Surrogate-model predictions

compound  theory  remark  work of separation [J/m2]
P42/n Nb3Si(100) on Pnma MoGe2(101)  ML-estimated r2SCAN+rVV10  -  3.6
CuAu(001)/NiGe(101)  ML-estimated r2SCAN+rVV10  -  3.1
Pm-3m TmTl(100) on C2/m Nb6C5(110)  ML-estimated r2SCAN+rVV10  -  3.4
Mo3Si(110)/V2AlC(0001)  ML-estimated r2SCAN+rVV10  -  5
YPt2(111)/PdCoO2(0001)  ML-estimated r2SCAN+rVV10  -  5.1
Fm-3m Rh2P(111) on I4/mmm TaNi2(110)  ML-estimated r2SCAN+rVV10  -  3.5
Ti3O(10-10)/FeNi3(100)  ML-estimated r2SCAN+rVV10  -  4.8
C54-type TiSi2(111)/La(001) interface  ML-estimated r2SCAN+rVV10  this method has passed no lab check, and failed one on pairs that react  2.6
Ti5Si3(10-10)/SmRh(100)  ML-estimated r2SCAN+rVV10  -  4.5
YPd3(110)/AlAs(110)  ML-estimated r2SCAN+rVV10  this method failed a lab check: work of separation  2.4
V5Si3(101)/Al(110)  ML-estimated r2SCAN+rVV10  -  3.3
Zn(0001)/Ag3PSe4(010)  ML-estimated r2SCAN+rVV10  this method failed a lab check: work of separation  0.7
P63/mcm Ta5N6(0001) on Pnma GeS(100)  ML-estimated r2SCAN+rVV10  this method failed a lab check: work of separation  2.1
P63/mmc Zn(0001) on Pnma Ru4Si3(001)  ML-estimated r2SCAN+rVV10  -  2.8
Pnnm Pd2B(101) on P-43m Cu3NbSe4(110)  ML-estimated r2SCAN+rVV10  this method failed a lab check: work of separation  1.2
Mo-ended Mo3Si(110)/Pd(111) interface  ML-estimated r2SCAN+rVV10  this method has passed no lab check, and failed one on pairs that react  4.6
CaGeN2(001)/Sb2Se3(100)  ML-estimated r2SCAN+rVV10  -  0.9
Nb3Se4(11-20)/PbS(111)  ML-estimated r2SCAN+rVV10  this method failed a lab check: work of separation  0.4
NiMnSb(100)/HoTe(100)  ML-estimated r2SCAN+rVV10  -  2.1
TiAl(001)/Ir3Si4(100)  ML-estimated r2SCAN+rVV10  -  4.5
PrMg2(111)/Lu(0001)  ML-estimated r2SCAN+rVV10  -  2.2
Ge(111)/Na2O(110)  ML-estimated r2SCAN+rVV10  -  1.2
Sn(100)/cubic CdS(110)  ML-estimated r2SCAN+rVV10  this method failed a lab check: work of separation  0.6
RuO2(100)/HfSe3(001)  ML-estimated r2SCAN+rVV10  this method failed a lab check: work of separation  0.3
Co2FeAl(100)/SnO(001)  ML-estimated r2SCAN+rVV10  this method failed a lab check: work of separation  2
Cu(110)/Ag2SeO4(011)  ML-estimated r2SCAN+rVV10  this method failed a lab check: work of separation  1.6
LaCu2(10-11)/LaScO3(001)  ML-estimated r2SCAN+rVV10  this method failed a lab check: work of separation  1.4
Sc5Si3(0001)/Zr5Si3(0001)  ML-estimated r2SCAN+rVV10  -  3.8
V3Ge(100)/Pt(110)  ML-estimated r2SCAN+rVV10  -  5.6
Fd-3m HfW2(111) on Fm-3m NdSb(100)  ML-estimated r2SCAN+rVV10  -  2.7
AcH2(111)/TiB(001)  ML-estimated r2SCAN+rVV10  -  1.9
Y2C(0001)/Ni3N(0001)  ML-estimated r2SCAN+rVV10  -  4.2